Neural-network predictions for materials that may not exist (not simulated directly)

## C22H13BrO2 (space group P-1)
ML-r2SCAN+rVV10 results
hole effective mass: 7.8 mₑ

## H12C15N3O (space group C2/c)
ML-HSE06 results
heat of formation: -0.01 eV/atom

## europium thorium vanadium oxide (EuThV2O8) (space group I-4m2)
ML-r2SCAN results
modulus of elasticity in shear: 39.7 GPa

## V(110) on GaPO4(01−12) (berlinite structure)
ML-r2SCAN+rVV10 with HSE06 band edges results
n-type SBH: 2.31 eV

## amorphous Y0.6Ca0.4O1.3/monolayer WSe2
ML-r2SCAN with hybrid band edges results
remark: a learned potential made the glass; this method failed a lab check
electron barrier from the semiconductor into the insulator: 2.73 eV

## AgMg(110) on ZnF2(100) (rutile structure)
ML-r2SCAN+rVV10 results
remark: this method failed a lab check
work of separation W_sep: 1.30 J/m2

## Ce5CB4 (space group I4/m)
ML-r2SCAN+rVV10 results
estimated bandgap: 0.00 eV

## AgSr3Rb4I3Br8 (space group C2/m)
ML-r2SCAN+rVV10 results
hole effective mass: 4.7 mₑ